Approximate values from a learned model for known or invented materials (not first-principles results).

Compound & Symmetry & System & Method & Work function [eV] \\
\hline
ZrPt$_{5}$Ge & P4/mmm & (113) face & ML-r2SCAN & 5.09 \\